These calculated values have been blurred a little, so none is exact

ordered crystalline InGaZnO$_4$, Sb diffusing interstitially, q = +5; approximate DFT-r2SCAN (remark: In r2SCAN a form with the displaced host atom further from the guest, or the host further rearranged, lies up to 0.8 eV below the lowest compact form; The lowest form's or the saddle's largest moves, in the smaller cell and then in HSE06, add up to over 0.8 Å, so HSE06's value is less sure); [0 1 0] migration barrier 2.18 eV
zinc-blende BAs, Mn diffusing interstitially, q = 0, unpaired electrons: 3; approximate DFT-HSE06; three-dimensional migration energy 1.98 eV